Surrogate-model predictions

Calculations on a complex of strontium on the aluminum site and calcium on the aluminum site in aluminum nitride (AlN) with ML-estimated HSE06 hybrid DFT yield a binding energy E_b ((Ca_{Al}–Sr_{Al})^- formed from Ca_{Al}^- + Sr_{Al}^0, isolated defects minus complex) of 0.24 eV.